Machine-learning estimates, not calculations

Calculations on LaZn(110) on YF3(010) with ML-estimated r2SCAN+rVV10 (remark: this method failed a lab check: work of separation) yield an ideal work of separation (W_sep) of 0.59 J/m^2.
With ML-estimated r2SCAN+rVV10, we obtain for CrSb(10-10) on SrSnO3(001) (remark: this method failed a lab check: work of separation) an ideal work of separation (W_sep) of 1.73 J/m^2.
Calculations on monoclinic MoO2(10-1) on Mo2GaC(0001) with ML-estimated r2SCAN+rVV10 yield an ideal work of separation (W_sep) of 3.36 J/m^2.
Calculations on CaZn2As2(0001) on ZnO2H2(001) with ML-estimated r2SCAN+rVV10 yield an ideal work of separation (W_sep) of 0.91 J/m^2.
With ML-estimated r2SCAN+rVV10, we obtain for Pnma Ni2Ge(001) on R-3m CuRhO2(10-14) (remark: this method failed a lab check: work of separation) an ideal work of separation (W_sep) of 2.44 J/m^2.
With ML-estimated r2SCAN+rVV10, we obtain for CaAg(001) on SiS2(010) (remark: this method failed a lab check: work of separation) an ideal work of separation (W_sep) of 0.4 J/m^2.
With ML-estimated r2SCAN+rVV10, we obtain for IrGe(101) on SrMg(110) an ideal work of separation (W_sep) of 2.46 J/m^2.
With ML-estimated r2SCAN+rVV10, we obtain for HoTl(110) on YGe(001) an ideal work of separation (W_sep) of 1.8 J/m^2.